Estimates, from a fitted model

# ML-estimated formation energy [eV per atom]; ML-estimated volume per atom [Å³ per atom]; ML-estimated T_m [K]; ML-estimated thermal conductivity k [W/(m K)]; ML-estimated Hill shear modulus [GPa]
Mn0.9Mg0.1Te1.77, -0.46 27 1118 1.36 23
RbIn(SO4)2, -1.83 14.6 1091 2.34 20
Ba2Tb4CrSO12, -3.21 14.3 1958 1.42 51
Cs2CuGe2Br12, -1.03 34 539 0.52 5.5
Lu2N, -1.35 18.3 2297 16.6 64
HfDy2, -0.05 28 1713 10.1 28
AgLi3Te2, -0.90 23 1088 1.28 16
Pr3S2O3F11, -3.22 14.7 849 1.36 19
RhZrF7, -2.92 13.7 999 2.51 23
Cs2MnHg2S5, -0.84 29 982 0.52 11
Pr2FeAs3, -1.14 22 1694 1.81 46
Sr0.08La1.92C2.931, -0.34 17.3 1909 2.75 41
Ho3GaSeS3, -2.00 23 1801 3.53 37
Cu0.9Hg0.1, 0.01 12.7 1213 164 46
La6WO12, -3.52 15.8 2297 2.16 55
FeSc, -0.16 16.3 1512 21.6 43